# Learned estimates of DFT results for possibly hypothetical materials (not first-principles results)

According to ML-HSE06 with spin–orbit coupling, GaAs0.875Sb0.125/AlP on GaAs(110) (remark: this method failed a lab check) has an electron barrier from the first layer into the second of -0.20 eV.
At the ML-HSE06 with spin–orbit coupling level, the In0.5625Al0.4375As0.6875Sb0.3125–In0.375Al0.625As0.5625Sb0.4375 heterointerface, coherently strained to (001)-oriented In0.625Al0.375As (remark: this method failed a lab check) shows an electron barrier from the first layer into the second of 0.36 eV.
According to ML-HSE06 with spin–orbit coupling, the Si0.5Ge0.5–In0.375Ga0.625As heterointerface, coherently strained to (001)-oriented Ge0.9375Sn0.0625 (remark: this method failed a lab check) has an electron barrier from the first layer into the second of -0.03 eV.
According to ML-HSE06 with spin–orbit coupling, In0.4375Al0.5625As/In0.9375Al0.0625P on Al0.8125Ga0.1875Sb(001) (remark: this method failed a lab check) has an electron barrier from the first layer into the second of -0.15 eV.
At the ML-HSE06 with spin–orbit coupling level, the In0.6875Al0.3125As–Al0.8125Ga0.1875As0.4375Sb0.5625 heterointerface, coherently strained to (110)-oriented InP (remark: this method failed a lab check) shows an electron barrier from the first layer into the second of 0.60 eV.
According to ML-HSE06 with spin–orbit coupling, Si/Si0.0625Ge0.84375Sn0.09375 on Si0.25Ge0.75(001) (remark: this method failed a lab check) has an electron barrier from the first layer into the second of 0.69 eV.
According to ML-HSE06 with spin–orbit coupling, GaAs0.0625Sb0.9375/Ge on Ge(110) (remark: this method failed a lab check) has an electron barrier from the first layer into the second of 0.10 eV.
According to ML-HSE06 with spin–orbit coupling, the Al0.9375Ga0.0625P0.75Sb0.25–GaAs0.875P0.125 heterointerface, coherently strained to (001)-oriented Al0.375Ga0.625P (remark: this method failed a lab check) has an electron barrier from the first layer into the second of 0.61 eV.
According to ML-HSE06 with spin–orbit coupling, the Al0.0625Ga0.9375As0.5625Sb0.4375–In0.25Al0.75Sb heterointerface, coherently strained to (001)-oriented GaAs (remark: this method failed a lab check) has an electron barrier from the first layer into the second of -0.24 eV.
At the ML-HSE06 with spin–orbit coupling level, In0.3125Ga0.6875As/In0.1875Al0.8125As0.75Sb0.25 on In0.5Al0.5As(001) (remark: this method failed a lab check) shows an electron barrier from the first layer into the second of 0.87 eV.
At the ML-HSE06 with spin–orbit coupling level, In0.8125Ga0.1875As/In0.1875Al0.8125As on InP(001) (remark: this method failed a lab check) shows an electron barrier from the first layer into the second of 0.91 eV.
At the ML-HSE06 with spin–orbit coupling level, Al0.375Ga0.625As0.875P0.125/Si0.90625Sn0.09375 on Ge(001) (remark: this method failed a lab check) shows an electron barrier from the first layer into the second of -0.69 eV.
According to ML-HSE06 with spin–orbit coupling, the In0.3125Ga0.6875As0.4375P0.5625–In0.3125Al0.6875As0.25P0.75 heterointerface, coherently strained to (001)-oriented Al0.1875Ga0.8125As (remark: this method failed a lab check) has an electron barrier from the first layer into the second of 0.06 eV.
At the ML-HSE06 with spin–orbit coupling level, In0.25Ga0.75As/Al0.625Ga0.375As on GaAs(001) (remark: this method failed a lab check) shows an electron barrier from the first layer into the second of 0.55 eV.
At the ML-HSE06 with spin–orbit coupling level, the In0.875Ga0.125As0.125P0.875–In0.625Ga0.375P heterointerface, coherently strained to (001)-oriented In0.3125Al0.6875P (remark: this method failed a lab check) shows an electron barrier from the first layer into the second of 0.22 eV.
At the ML-HSE06 with spin–orbit coupling level, the In0.5Ga0.5As0.5Sb0.5–In0.0625Al0.9375As heterointerface, coherently strained to (001)-oriented InP (remark: this method failed a lab check) shows an electron barrier from the first layer into the second of 0.34 eV.
According to ML-HSE06 with spin–orbit coupling, the In0.5Al0.5As–In0.4375Ga0.5625As0.8125P0.1875 heterointerface, coherently strained to (001)-oriented InP (remark: this method failed a lab check) has an electron barrier from the first layer into the second of -0.41 eV.
According to ML-HSE06 with spin–orbit coupling, the In0.375Al0.625As0.6875Sb0.3125–In0.3125Al0.6875As0.5625Sb0.4375 heterointerface, coherently strained to (001)-oriented In0.5Al0.5Sb (remark: this method failed a lab check) has an electron barrier from the first layer into the second of 0.20 eV.
At the ML-HSE06 with spin–orbit coupling level, the GaN–In0.375Al0.5Ga0.125N heterointerface, coherently strained to (0001)-oriented Al0.75Ga0.25N (remark: this method failed a lab check) shows an electron barrier from the first layer into the second of -0.61 eV.
According to ML-HSE06 with spin–orbit coupling, In0.375Ga0.625P/Zn0.75Mg0.25S0.1875Se0.8125 on Zn0.6875Mg0.3125Se(001) (remark: this method failed a lab check) has an electron barrier from the first layer into the second of 0.03 eV.
At the ML-HSE06 with spin–orbit coupling level, the In0.9375Al0.0625As–In0.3125Ga0.6875As heterointerface, coherently strained to (001)-oriented GaAs (remark: this method failed a lab check) shows an electron barrier from the first layer into the second of 0.22 eV.
According to ML-HSE06 with spin–orbit coupling, Al0.75Ga0.25As0.6875Sb0.3125/Ge on In0.25Al0.75As(001) (remark: this method failed a lab check) has an electron barrier from the first layer into the second of -0.43 eV.
At the ML-HSE06 with spin–orbit coupling level, the In0.125Al0.375Ga0.5As0.625P0.375–In0.75Al0.25P heterointerface, coherently strained to (001)-oriented InAs (remark: this method failed a lab check) shows an electron barrier from the first layer into the second of 0.08 eV.
According to ML-HSE06 with spin–orbit coupling, the In0.0625Ga0.9375As0.8125P0.1875–GaAs heterointerface, coherently strained to (001)-oriented Si0.25Ge0.75 (remark: this method failed a lab check) has an electron barrier from the first layer into the second of -0.02 eV.
According to ML-HSE06 with spin–orbit coupling, the GaAs–In0.125Al0.8125Ga0.0625As0.6875Sb0.3125 heterointerface, coherently strained to (001)-oriented InAs0.75Sb0.25 (remark: this method failed a lab check) has an electron barrier from the first layer into the second of 0.90 eV.
According to ML-HSE06 with spin–orbit coupling, the InP–CdTe heterointerface, coherently strained to (001)-oriented InP (remark: this method failed a lab check) has an electron barrier from the first layer into the second of 0.38 eV.
According to ML-HSE06 with spin–orbit coupling, the In0.5625Ga0.4375P–Hg0.1875Zn0.25Cd0.3125Mg0.25Se heterointerface, coherently strained to (001)-oriented GaAs (remark: this method failed a lab check) has an electron barrier from the first layer into the second of -0.54 eV.
At the ML-HSE06 with spin–orbit coupling level, In0.1875Ga0.8125As0.25Sb0.75/InAs on InAs0.6875Sb0.3125(110) (remark: this method failed a lab check) shows an electron barrier from the first layer into the second of -0.49 eV.
According to ML-HSE06 with spin–orbit coupling, In0.5Ga0.5As/In0.8125Ga0.1875As on GaSb(001) (remark: this method failed a lab check) has an electron barrier from the first layer into the second of -0.08 eV.
At the ML-HSE06 with spin–orbit coupling level, GaAs0.25Sb0.75/AlAs0.125Sb0.875 on GaAs(110) (remark: this method failed a lab check) shows an electron barrier from the first layer into the second of -0.17 eV.
At the ML-HSE06 with spin–orbit coupling level, the GaSb–In0.25Al0.75As heterointerface, coherently strained to (001)-oriented GaSb (remark: this method failed a lab check) shows an electron barrier from the first layer into the second of -0.04 eV.
At the ML-HSE06 with spin–orbit coupling level, the GaAs0.375Sb0.625–Al0.125Ga0.875As0.1875Sb0.8125 heterointerface, coherently strained to (110)-oriented InP (remark: this method failed a lab check) shows an electron barrier from the first layer into the second of 0.18 eV.